Task: estimate the ML-r2SCAN+rVV10 result for amorphous Te42Si32La26 oxide (remark: a learned potential made the glass).
Answer: mean coordination of the cations 4.9

Q: What does ML-r2SCAN+rVV10 give for a-Sn15.1In7.2W5.2Si5.2O67.2 (remark: a learned potential made the glass)?
A: The mean coordination of the cations is 5.4.

Q: What does ML-r2SCAN+rVV10 give for amorphous B56Zr44 oxynitride with 45% N (remark: a learned potential made the glass)?
A: The mean coordination of the cations is 4.5.

Task: estimate the ML-r2SCAN+rVV10 result for amorphous Si₀.₅₉Al₀.₄₁O₀.₄₂₉N₀.₉₁₁ (remark: a learned potential made the glass).
Answer: mean coordination of the cations 4.1

Q: What does ML-r2SCAN+rVV10 give for a-Hf19.1Zr7.3Al6.6La1.7O65.3 (remark: a learned potential made the glass)?
A: The mean coordination of the cations is 6.2.

Task: estimate the ML-r2SCAN+rVV10 result for amorphous Ta62Al31W7 oxide (remark: a learned potential made the glass).
Answer: mean coordination of the cations 5.2

Q: What does ML-r2SCAN+rVV10 give for a-Ti26.9Nb5.5O67.6 (remark: a learned potential made the glass)?
A: The mean coordination of the cations is 5.7.

Task: estimate the ML-r2SCAN+rVV10 result for a-Ga11.2Zn10.4Sn9.6In8.8O59.8 (remark: a learned potential made the glass).
Answer: mean coordination of the cations 5.1

Q: What does ML-r2SCAN+rVV10 give for a-Si11.5Al10.8Zr9.3Bi4.3O64.2 (remark: a learned potential made the glass)?
A: The mean coordination of the cations is 4.9.

Task: estimate the ML-r2SCAN+rVV10 result for amorphous Zn74Se26 oxide (remark: a learned potential made the glass).
Answer: mean coordination of the cations 4.3

Task: estimate the ML-r2SCAN+rVV10 result for amorphous Fe63Ta37 oxynitride with 20% N (remark: a learned potential made the glass).
Answer: mean coordination of the cations 5.1

Task: estimate the ML-r2SCAN+rVV10 result for a-Zn29.9P10.4Zr1.2O58.4 (remark: a learned potential made the glass).
Answer: mean coordination of the cations 4.3

Q: What does ML-r2SCAN+rVV10 give for a-Pb19.9Zr18.7Ba2O59.3 (remark: a learned potential made the glass)?
A: The mean coordination of the cations is 5.2.

Task: estimate the ML-r2SCAN+rVV10 result for a-Zn24.1W7.4Hf7.4O61.1 (remark: a learned potential made the glass).
Answer: mean coordination of the cations 4.9

Task: estimate the ML-r2SCAN+rVV10 result for amorphous Hf69Al17Mg14 oxide (remark: a learned potential made the glass).
Answer: mean coordination of the cations 5.9

Task: estimate the ML-r2SCAN+rVV10 result for amorphous Ge56Si18Al16Zn10 oxide (remark: a learned potential made the glass).
Answer: mean coordination of the cations 4.2

Task: estimate the ML-r2SCAN+rVV10 result for a-Si18Te15.3O66.7 (remark: a learned potential made the glass).
Answer: mean coordination of the cations 4.0

Q: What does ML-r2SCAN+rVV10 give for a-Nb-Ge-Ta-O (cation ratio Nb:Ge:Ta = 59:26:15) (remark: a learned potential made the glass)?
A: The mean coordination of the cations is 5.2.

Q: What does ML-r2SCAN+rVV10 give for amorphous Ga45Si37W18 oxide (remark: a learned potential made the glass)?
A: The mean coordination of the cations is 4.3.

Q: What does ML-r2SCAN+rVV10 give for a-Ga22.4Ta12.6O65 (remark: a learned potential made the glass)?
A: The mean coordination of the cations is 4.9.

Q: What does ML-r2SCAN+rVV10 give for a-W20.5In7.2O72.3 (remark: a learned potential made the glass)?
A: The mean coordination of the cations is 5.2.

Task: estimate the ML-r2SCAN+rVV10 result for amorphous Zr59La41 oxynitride with 42% N (remark: a learned potential made the glass).
Answer: mean coordination of the cations 5.9

Q: What does ML-r2SCAN+rVV10 give for amorphous Al58Si20B16Ti6 oxide (remark: a learned potential made the glass)?
A: The mean coordination of the cations is 4.3.

Task: estimate the ML-r2SCAN+rVV10 result for a-Bi15.5Ta11.3W5.5O67.8 (remark: a learned potential made the glass).
Answer: mean coordination of the cations 5.6